Machine-learning estimates, not calculations

Calculations on interstitial C next to interstitial Cr in beta-Ga2O3 (C2/m) with ML-HSE06 hybrid DFT (remark: shallow levels aren't counted) yield a transition level above valence band (+4/+3) of 1.71 eV.